Crystal  Symmetry  Theory  Hole mass [m₀]
YZnInSe3  Pnma, No. 62  ML-r²SCAN+rVV10  0.74